Estimated by a model fitted to DFT

surrogate HSE06 gives a F atom occupying an O site next to an extra, interstitial Mn atom in monoclinic HfO2 (P21/c) a binding energy of the neutral pair of 1.62 eV.
ML-predicted HSE06 predicts that substitutional Ti on the La site as a nearest neighbour of interstitial Co in rhombohedral LaAlO3 (R-3c) has an energy lowering upon pairing, Ti_La(-1) + Co_i(0) → Ti_La–Co_i(-1) of 1.17 eV.
ML-predicted HSE06 gives Ge on Al's site next to Y on Al's site in θ-Al2O3 (remark: shallow levels aren't counted) a thermodynamic charge transition level (+1/-1) from the valence band of 5.11 eV.
ML-HSE06 gives one Cl atom in place of a host O atom with a single K interstitial as its nearest neighbour in monoclinic ZrO2 (remark: shallow levels aren't counted) an energy of the +4/+2 transition above the valence band top of 0.41 eV.
surrogate HSE06 predicts that a nearest-neighbor pair of a Be_Ga substitution and arsenic substituting for gallium in wurtzite GaN has an energy released by the reaction As_Ga(+2) + Be_Ga(-1) → As_Ga–Be_Ga(+1) of 1.03 eV.
ML-estimated HSE06 gives As on O's site next to Li on Ga's site in monoclinic Ga2O3 (remark: shallow levels aren't counted) a +1/-1 level, VBM-referenced of 2.81 eV.
surrogate HSE06 predicts that Al on Zn's site next to C on Zn's site in zincite (ZnO) has a binding energy (Fermi level at the conduction band's bottom) of 0.27 eV.
ML-predicted HSE06 gives substitutional Ti on the Si sublattice diffusing with a Si vacancy in the +1 charge state in 3C-SiC an activation energy for migration of 5.99 eV.